# Estimates from a network trained on simulations for possibly hypothetical materials (not first-principles results)

Q: What does ML-r2SCAN on a learned potential's paths give for Si diffusion via vacancies in SiSb (space group Fd-3m, No. 227) (path: the easiest)?
A: The migration energy ΔEm is 0.77 eV.

Q: What does ML-r2SCAN+rVV10 give for amorphous Na60Sc21Co19 oxide (remark: a learned potential made the glass)?
A: The material density is 3.44 g/cc.

Task: estimate the ML-DFT-r2SCAN result for an amorphous SiO2/HfO2 stack with an oxide layer whose cations are 75% barium and 25% tin (remark: a learned potential made the glass; this method failed a lab check; the HfO2 is largely crystalline).
Answer: Vt shift -1.099 V

Q: What does ML-DFT-HSE06 give for Cu2GaBS4 (space group I-4, No. 82)?
A: The ε∞ is 6.60.

Q: What does an ML model of a learned potential give for glassy Ge15Si15As10Se60 (at.%)?
A: The mass density ρm is 3.71 g/cc.

Q: What does ML-r2SCAN+rVV10 with HSE06 band edges give for the monoclinic Y2MoO6 (010)/monoclinic ZrMo2O8 (20-1) heterointerface?
A: The valence band step from the substrate to the film is 0.67 eV.

Q: What does ML-DFT-r2SCAN give for POCl (space group C2/m) (remark: without LO-TO splitting)?
A: The ω_max(Γ) is 1055 cm⁻¹.

Task: estimate the ML-r2SCAN+rVV10 result for amorphous Ti57Co33Mo10 oxynitride with 50% N (remark: a learned potential made the glass).
Answer: material density 4.84 g/cc

Task: estimate the ML-r2SCAN+rVV10 result for 1L-WSe2 on a TiN (100) electrode.
Answer: work of separation without relaxation 0.64 J/m^2

Q: What does ML-DFT-HSE06 give for the (110) face of Ga(OH)2I·2H2O (space group C2/c, No. 15) (from the bulk band edges)?
A: The valence band maximum below the vacuum level is 7.45 eV.

Q: What does ML-r2SCAN+rVV10 give for glassy ZnO–La2O3 (86.4 mol% ZnO, 13.6 mol% La2O3) (remark: a learned potential made the glass)?
A: The material density is 5.82 g/cc.

Q: What does ML-DFT-r2SCAN give for a neutral missing Nb atom (v_Nb) in Ca4Nb2O9 (space group P6_3/m, No. 176) (Nb-rich)?
A: The E_form is 14.40 eV.

Q: What does ML-RPBE give for the (0001) face of Cd8Sc7O24 (space group P3m1, No. 156)?
A: The DFT (RPBE) adsorption energy for H* is -2.07 eV.

Task: estimate the ML-r2SCAN+D4 result for the (100) face of LiRaN (space group P2_13, No. 198).
Answer: surface energy per unit area 0.49 J/m^2

Q: What does ML-r2SCAN with HSE06 band edges give for the ErBi/AlSb (001) contact (remark: this method failed a lab check; 4f levels left out)?
A: The Ec − EF at the interface is 0.90 eV.

Q: What does ML-r2SCAN with hybrid band edges give for a Mg0.8Hf0.2O0.87N0.22 gate dielectric on In2AsP (remark: a learned potential made the glass; this method failed a lab check)?
A: The electron injection barrier is 2.29 eV.

Task: estimate the ML-DFT-r2SCAN result for Cu3Mn(OH)6F2 (space group C2/m, No. 12).
Answer: optical dielectric constant calculated with r2SCAN 3.83

Q: What does ML-r2SCAN+U and HSE06 give for Sr2GeO4 (strontium orthogermanate) (space group I4/mmm, No. 139)?
A: The ε∞ is 3.60.

Task: estimate the ML model of a dielectric-dependent hybrid + spin-orbit coupling result for the junction between KTaO3 and BaxSr1−xZrO3 (x = 0.5) grown on AgTaO3(001) (remark: this method failed a lab check).
Answer: valence band step from the second layer to the first layer 0.08 eV

Task: estimate the ML-DFT-r2SCAN result for amorphous SiO2/HfO2 with an oxide layer of 75% Y and 25% Tl (remark: a learned potential made the glass; this method failed a lab check; the HfO2 is largely crystalline).
Answer: Vt shift -0.619 V

Task: estimate the ML-DFT-r2SCAN result for AlRu on amorphous Al2O3 with 2 O/nm² between them (remark: a learned potential made the glass).
Answer: ideal work of separation with unrelaxed surfaces 2.33 J/m^2

Task: estimate the ML-r2SCAN+rVV10 result for glassy SiO2–ZrO2–Al2O3–SrO (66.3 mol% SiO2, 19.3 mol% ZrO2, 7 mol% Al2O3, 7.5 mol% SrO) (remark: a learned potential made the glass).
Answer: ΔE_form -3.14 eV per atom

Q: What does ML-DFT-r2SCAN give for the (10-1) surface of GaSb2Se4 (space group P-1)?
A: The H adsorption energy (r2SCAN) is 0.82 eV.

Task: estimate the ML-DFT-r2SCAN result for Bi12GeO20 (space group P1).
Answer: static relative permittivity 40.6

Q: What does ML-DFT-HSE06 give for Ag7V8O24 (space group Pm, No. 6)?
A: The predicted Eg is 0.08 eV.

Task: estimate the ML-DFT-r2SCAN result for Ti2Pt3In (space group Fm-3m, No. 225).
Answer: E_f -0.78 eV per atom

Q: What does ML-r2SCAN+D3 give for glassy As58Te42 (at.%) (remark: a learned potential made the glass)?
A: The energy of formation per atom is 0.12 eV per atom.

Task: estimate the ML-r2SCAN+rVV10 result for the (100) surface of InAl3As4 (space group P-43m) (from the bulk band edges).
Answer: valence band maximum below the vacuum level 5.40 eV

Task: estimate the ML-r2SCAN+rVV10 result for CuZnF4 (space group P2_1/c, No. 14).
Answer: CBM effective mass 15.4 m₀

Task: estimate the ML-GW (G0W0@r2SCAN) result for RbNaHfS3 (space group C2/c).
Answer: predicted Eg 4.04 eV

Q: What does ML-DFT-r2SCAN give for the (2-1-12) surface of Hf6N (space group P-31c)?
A: The work function Φ is 3.76 eV.

Q: What does ML-HSE06 + spin-orbit coupling give for the junction between Cd0.75Mg0.25S0.6875Te0.3125 and In0.3125Al0.6875As0.375Sb0.625 grown on ZnTe(110) (remark: this method failed a lab check)?
A: The valence band step from the second layer to the first layer is -1.06 eV.